Surrogate-model predictions

Formula & Symmetry & Case & Theory & Remark & Result \\
\hline
baddeleyite-type HfO₂ & - & defect pair of an interstitial Cu atom and an interstitial Li atom & ML-predicted hybrid DFT (HSE06) & shallow levels aren't counted & (0/2-) level relative to the valence band maximum 5.6 eV \\
cubic diamond (C) & - & defect pair of Be at a substitutional site and Zn at a substitutional site & ML-hybrid DFT (HSE06) & shallow levels aren't counted & (0/1-) level relative to the valence band maximum 2.04 eV \\
4H-SiC & P63mc & Cl on C's site next to N on C's site & ML-estimated hybrid DFT (HSE06) & shallow levels aren't counted & (1+/0) level relative to the valence band maximum 2.3 eV \\